However they are worded, all statements below give machine-learned estimates of the named method's results, not calculations or measurements. Some random noise has been added.

Property: pair binding energy (energy of the isolated neutral defects minus that of the neutral pair); system: the first-neighbour pair formed by one Ag atom in an interstitial position and one Fe atom in place of a host Ge atom in SiGe, ordered as zinc blende (the real alloy is random); ML-estimated HSE06 value: about 1.9 eV.
We consider the Ti interstitial and one H atom in place of a host As atom on neighbouring sites in zinc-blende BAs, for which the ML-estimated HSE06 neutral-pair binding energy (positive when the pair is more stable than its separate neutral parts) is 3.4 eV.
Turning to a vacant Sr site immediately neighbouring Mn at an interstitial site in SrTiO3 (I4/mcm) (remark: all defects neutral), the ML-estimated HSE06 binding energy amounts to about 5.4 eV.
In ML-estimated HSE06, the interstitial trapping energy associated with interstitial Pt attached to the dopant-decorated vacancy NV in Si (remark: all defects neutral) is about 4.40 eV.
Within the ML-estimated HSE06 approximation, the pairwise binding energy for one La atom in place of a host Ge atom next to the Mn interstitial in SiGe, ordered as zinc blende (the real alloy is random) (remark: all defects neutral) takes the value 2.13 eV.
In this work, the neutral-pair binding energy for As on the O sublattice as a nearest neighbour of P on the O sublattice in Al2O3 (R-3c) at the ML-estimated HSE06 level is 2.5 eV.
What does ML-estimated r2SCAN give for the work of separation after relaxation of Au(111) deposited over 7.1 F atoms per square nanometre on NbC(110) (rock salt structure) (remark: not checked against measurements)? 0.02 J/m2.
System: a single Ta interstitial at the boundary between Si(111) and a film of Au (remark: an idealized interface); functional: ML-estimated r2SCAN; dopant segregation energy: -2.4 eV.
The predicted binding energy (neutral pair relative to its separate neutral parts, positive if bound) for germanium with an interstitial Li atom sitting right next to a substitutional Re atom, using ML-estimated HSE06, is about 1.2 eV.
Next is Ir(111) in contact with OsB2(110) (ruthenium diboride structure) across an interface containing C at a coverage of 1/4 ML (remark: not checked against measurements), where ML-estimated r2SCAN puts the impurity-modified work of separation at 2.3 J/m2.
The predicted relaxed separation work for B-ended aluminium diboride-type NbB2(0001) covered first with H at 6.0 atoms per nm² and then with Rh(001) (remark: this method has passed no lab check, and failed one on pairs that react), using ML-estimated r2SCAN+rVV10, is 4.29 J/m².
The ML-estimated HSE06 functional places the binding energy (separated minus paired, all defects neutral) for a complex of interstitial Co and an extra Pt atom between lattice sites at nearest-neighbour separation in GeO2 (P42/mnm) at 0.37 eV.
Property: interface segregation energy (lowest-energy interface site minus semiconductor bulk site); system: the S_i defect at the buried interface of Zr5Si3-covered Ge(110) (remark: an idealized interface); ML-estimated r2SCAN value: -2.87 eV.
Our ML-estimated r2SCAN estimate of the interface segregation energy (lowest-energy interface site minus semiconductor bulk site) for one Au atom in an interstitial position located at the Si(110)/PdSn4 boundary (remark: an idealized interface) is -2.5 eV.
